At the ML-r2SCAN meta-GGA level, TiBe17Ga3Os3 (space group I4/mmm, tetragonal) shows a R at λ = 650 nm of 50.9 %. At the ML-r2SCAN+rVV10 level, Rb2Ag2TiTe4 (space group C222, orthorhombic) shows an atomization energy per atom of 3.36 eV atom⁻¹.